Learned estimates of DFT results for possibly hypothetical materials:

Au(111) on SrMoO4(112) (scheelite structure) / ML-r2SCAN+rVV10 (remark: this method failed a lab check) / work of separation 0.52 J m-2
interface between La(001) and Ni2B(101) / ML-r2SCAN+rVV10 (remark: this method failed a lab check) / work of separation 3.46 J m-2
Sb(0001) on Ti-ended Ti5Si3(0001) (Mn5Si3 structure) / ML-r2SCAN+rVV10 (remark: this method failed a lab check) / work of separation 1.94 J m-2
interface between Ba(110) and KBr(001) / ML-r2SCAN+rVV10 (remark: this method failed a lab check) / work of separation 0.24 J m-2
interface between W(110) and LaB6(111) / ML-r2SCAN+rVV10 (remark: this method failed a lab check) / work of separation 3.27 J m-2
AgMg(110) on TaC(110) (rock salt structure) / ML-r2SCAN+rVV10 (remark: this method failed a lab check) / work of separation 2.91 J m-2
interface between Al(001) and PbWO4(001) / ML-r2SCAN+rVV10 (remark: this method failed a lab check) / work of separation 0.70 J m-2
interface between Os(0001) and LiCl(001) / ML-r2SCAN+rVV10 (remark: this method failed a lab check) / work of separation 0.46 J m-2
interface between Sb(0001) and Ti-ended CaTiO3(010) / ML-r2SCAN+rVV10 (remark: this method failed a lab check) / work of separation 0.41 J m-2
interface between Ni(111) and B-ended AlB2(10−14) / ML-r2SCAN+rVV10 (remark: this method failed a lab check) / work of separation 3.78 J m-2
Rh(111) on BaWO4(001) (scheelite structure) / ML-r2SCAN+rVV10 (remark: this method failed a lab check) / work of separation 0.82 J m-2
interface between Ni(111) and IrO2(101) / ML-r2SCAN+rVV10 (remark: this method failed a lab check) / work of separation 3.03 J m-2